Neural-network predictions

crystal & space group & system & method & remark & result \\
\hline
Nb$_{2}$Mo$_{2}$O$_{11}$ & P2$_{1}$2$_{1}$2 & - & ML-r²SCAN & - & average electron effective mass 1.06 m0 \\
DyNiRh & Imma & - & ML-r²SCAN & - & ω$_{p}$ 3.72 eV \\
CuMg$_{2}$GaSe$_{4}$ & I$\bar{4}$2m & Zn$_\text{Ga}$ & ML-HSE & further charges may be stable & acceptor ionization energy (0/-1) 0.29 eV \\
Ti$_{10}$Sn$_{2}$C$_{9}$(0001) slab & R$\bar{3}$m & - & ML-r²SCAN & - & specific surface energy 0.49 J/m² \\
SiSbTeSe glass (atomic ratio Si:Sb:Te:Se = 10:13:73:4) & - & - & an ML model of a learned potential & - & density 5.40 g/cm3 \\
cadmium in nickel at 900 K & - & - & ML-r²SCAN & - & ΔG$_{seg}$ (bulk → GB) -0.72 eV \\
interface of GaP$_{0.0625}$As$_{0.9375}$ with In$_{0.5}$Ga$_{0.5}$As$_{0.0625}$P$_{0.9375}$ (substrate: GaAs(001)) & - & - & ML-HSE06+SOC & this method failed a lab check & valence band lineup (GaAs$_{0.9375}$P$_{0.0625}$ measured from In$_{0.5}$Ga$_{0.5}$As$_{0.0625}$P$_{0.9375}$) 0.39 eV \\
Bi$_{18.2}$Sc$_{12.4}$W$_{5.8}$O$_{63.5}$ glass & - & - & ML-r²SCAN & a learned potential made the glass & total dielectric constant (electronic + ionic) 23.2 \\
Co2Al2Si & P-3m1 & - & ML-r²SCAN & - & ω$_{p}$ 5.08 eV \\
Na$_{2}$MgSi & P$\bar{4}$3m & Mg$_\text{i}$ & ML-r²SCAN with HSE06 band edges & further charges may be stable & (+1/0) defect level above the top of the valence band 0.52 eV \\
SrCoOSe(021) slab & Cmcm & from the bulk band edges & ML-r²SCAN & - & ionization energy 4.30 eV \\
Sc$_{3}$ZrN & R3m & - & ML-DFT-LDA & - & modulus of elasticity in shear 51 GPa \\